Surrogate-model predictions

Zr5Te4(100) on top of molybdenum disilicide (110) by surrogate r2SCAN+rVV10 → work of separation per unit area 1.13 J m-2
yttrium fluorosulfide (0001) on top of Ag2BaSnSe4(010) by surrogate r2SCAN+rVV10 → work of separation per unit area 0.52 J m-2